Machine-learning estimates, not calculations

film of ScSe(100) on SnF<sub>4</sub>(001) by estimated r2SCAN+rVV10 (remark: this method failed a lab check: work of separation) → W<sub>sep</sub> 2.1 J m⁻²
Pm-3m ScAl3(110) on P63mc InN(11-20) by estimated r2SCAN+rVV10 (remark: this method failed a lab check: work of separation) → W<sub>sep</sub> 2.4 J m⁻²
Pnma BaCO3(001) on P42/nmc ZrO2(101) by estimated r2SCAN+rVV10 → W<sub>sep</sub> 0.5 J m⁻²
P-4m2 Si3Ge(112) [diamond structure (110)] on R-3c LaAlO3(11-20) by estimated r2SCAN+rVV10 → W<sub>sep</sub> 1.9 J m⁻²
film of Ti<sub>5</sub>Al<sub>2</sub>C<sub>3</sub>(0001) on YSF(0001) by estimated r2SCAN+rVV10 (remark: this method failed a lab check: work of separation) → W<sub>sep</sub> 1.5 J m⁻²
film of NbSb<sub>2</sub>(10-1) on V<sub>6</sub>Si<sub>5</sub>(010) by estimated r2SCAN+rVV10 → W<sub>sep</sub> 2 J m⁻²
Sr(111)/La<sub>2</sub>SiO<sub>5</sub>(−101) (X1 oxyorthosilicate type) stack by estimated r2SCAN+rVV10 (remark: this method failed a lab check: a work of adhesion's change between two substrates) → W<sub>sep</sub> 0.8 J m⁻²
film of Sr(0001) on Ag(111) by estimated r2SCAN+rVV10 → W<sub>sep</sub> 1.6 J m⁻²
film of Ni(110) on InTaO<sub>4</sub>(110) by estimated r2SCAN+rVV10 (remark: this method failed a lab check: work of separation) → W<sub>sep</sub> 1.6 J m⁻²
film of Pd<sub>3</sub>Sn(100) on ZrPtGe(101) by estimated r2SCAN+rVV10 → W<sub>sep</sub> 3.6 J m⁻²
film of TiB<sub>2</sub>(10-11) on Ta<sub>4</sub>AlC<sub>3</sub>(0001) by estimated r2SCAN+rVV10 → W<sub>sep</sub> 4.6 J m⁻²
film of Pt<sub>3</sub>Ge(112) on Sn<sub>2</sub>S<sub>3</sub>(101) by estimated r2SCAN+rVV10 (remark: this method failed a lab check: work of separation) → W<sub>sep</sub> 1.2 J m⁻²
film of TiRu(110) on Pt(111) by estimated r2SCAN+rVV10 → W<sub>sep</sub> 5.7 J m⁻²
film of TaN(10-10) (P-6m2) on BaHI(001) by estimated r2SCAN+rVV10 (remark: this method failed a lab check: work of separation) → W<sub>sep</sub> 0.2 J m⁻²
Im-3m W(110) on P63/mmc Hf(10-10) by estimated r2SCAN+rVV10 → W<sub>sep</sub> 5 J m⁻²
film of Co<sub>2</sub>MnGe(110) on LaCuO<sub>2</sub>(11-20) by estimated r2SCAN+rVV10 (remark: this method failed a lab check: work of separation) → W<sub>sep</sub> 1.4 J m⁻²